Values estimated by a neural network.

We ran ML-DFT-r2SCAN on SrSiOSe2 [P212121] (remark: without LO-TO splitting) and found that its top zone-centre optical mode is 1025 1/cm.
When Co3Sc2La10Sr3 [P222] is calculated with ML-DFT-r2SCAN, the estimated bandgap is 0.0 eV.
We ran ML-DFT-r2SCAN on a ScZn/germanium (001) stack and found that its specific interface energy γi is -0.6 J/m^2.
We ran ML-DFT-HSE06 on Nb substituting for Zr (Nb_{Zr}) in ZrHf3O8 [P-1] (remark: further charges may be stable) and found that its acceptor ionization energy (0/-1) is 4.3 eV.
We ran ML-r2SCAN+rVV10 on CdAg2I4 [I-4] (remark: without LO-TO splitting) and found that its top zone-centre optical mode is 142 1/cm.
When HfP2O7 [Pnnm] is calculated with ML-DFT-HSE06, the high-frequency relative permittivity is 2.5.
We ran ML-r2SCAN+rVV10 on trigonal lanthanum oxide (0001)/chalcopyrite BeGeAs2 (100) (remark: this method failed a lab check) and found that its work of separation W_sep is 1.1 J/m^2.
We ran ML-r2SCAN+rVV10 with HSE06 band edges on the orthorhombic La2TiO5 (001)/silica (100) (I-42d) heterojunction and found that its VBO (La2TiO5 relative to SiO2) is 1.7 eV.
When Zn5Pt5Sr2 [Pmmm] is calculated with ML-DFT-r2SCAN, the shear modulus μ is 53 GPa.
When SiO2/HfO2 (amorphous, oxide dipole layer with Sr/Hf = 75/25) is calculated with ML-DFT-r2SCAN (remark: a learned potential made the glass; this method failed a lab check; the HfO2 is largely crystalline), the Vth change is -0.92 V.
When Al2TeS2 [C2/m] (at 300 K) is calculated with ML-r2SCAN+rVV10, the kL (no isotope scattering) is 4 W/mK.
When PaF5 [C2/c] is calculated with ML-r2SCAN+rVV10, the effective mass of holes is 5 m₀.